NbW(310) surface (space group Fd-3m)
functional: ML-r2SCAN
WF: 3.9 eV